Estimates from a network trained on simulations for materials that may not exist:

We ran ML-r²SCAN with HSE06 band edges on Er5Si3 on O-terminated diamond(110) (remark: this method failed a lab check; 4f levels left out) and found that its electron barrier is 3.09 eV.
When Rb2Co3AlF12 (space group No. 2) is calculated with ML-r²SCAN+U, the mean electron mass is 18.0 electron masses.
We ran ML-DFT (r2SCAN) on Ti3MnZn2C (space group Fd-3m) and found that its predicted band gap is 0.00 eV.
When Hf10Ta3Be12FeGe13 (space group No. 25) is calculated with ML-DFT (r2SCAN), the plasma frequency is 2.52 eV.
We ran ML-DFT (r2SCAN) on KSc4 (space group No. 74) and found that its predicted band gap is 0.00 eV.
When a (110) slab of Sc4Hf2SiN8 (space group No. 12) is calculated with ML-DFT (r2SCAN), the surface energy is 1.33 J/m².
When ScTa3N6 (space group No. 146) is calculated with ML-DFT (r2SCAN), the shear modulus is 107 GPa.
When tetragonal Cu2ZnGeS4(001) contacted by rhombohedral Sb(0001) is calculated with ML-r²SCAN+rVV10 with HSE06 band edges (remark: this method failed a lab check), the electron barrier is 0.84 eV.
When β-Al1.25Ga0.75O3/β-Al0.5In0.25Ga1.25O3 on β-Ga2O3(010) is calculated with an ML model of a dielectric-dependent hybrid with spin–orbit coupling (remark: this method failed a lab check), the electron barrier from the first layer into the second is -1.06 eV.
We ran ML-DFT (r2SCAN) on the (100) surface of LaTiBi (space group P4/nmm) and found that its work function is 3.28 eV.
When Na2BaBiI (space group No. 123) is calculated with ML-hybrid DFT (HSE06), the predicted band gap is 0.65 eV.
When an InGaAs (In fraction 0.125)/GaAsSb (Sb fraction 0.3125) heterostructure grown on InP(001) is calculated with ML-HSE06 with spin–orbit coupling (remark: this method failed a lab check), the electron barrier from the first layer into the second is 0.19 eV.